# ML estimates for possibly hypothetical materials (not simulated directly)

ML-r²SCAN+U run on V6Zn5Fe2Se4O32 in R3 finished: bulk modulus B = 94 GPa
ML-r2SCAN meta-GGA run on Fe3Co5Si in P31m finished: bulk modulus B = 204 GPa
ML-r2SCAN meta-GGA run on TaSn2 in P6_222 finished: bulk modulus B = 124 GPa
ML-r2SCAN meta-GGA run on ErPt3Ge2 in Imma finished: bulk modulus B = 159 GPa
ML-r2SCAN meta-GGA run on SnSi23O48 in Cmmm finished: bulk modulus B = 300 GPa
ML-r2SCAN meta-GGA run on Ca(SeH)2 in P-3m1 finished: bulk modulus B = 15.0 GPa
ML-r2SCAN meta-GGA run on Li2PtAl in F-43m finished: bulk modulus B = 92 GPa
ML-r2SCAN meta-GGA run on WFeBi2 in P4_2/mmc finished: bulk modulus B = 40.2 GPa
ML-r2SCAN meta-GGA run on Li3MgPd9W12 in P-4m2 finished: bulk modulus B = 203 GPa
ML-r²SCAN+rVV10 run on Mg3Ga3Si6Sn2At15 in P-4m2 finished: bulk modulus B = 19.2 GPa
ML-r2SCAN meta-GGA run on HfIr2Zn in P4/mmm finished: bulk modulus B = 230 GPa
ML-r²SCAN+rVV10 run on CsPdSn in Pnma finished: bulk modulus B = 22.8 GPa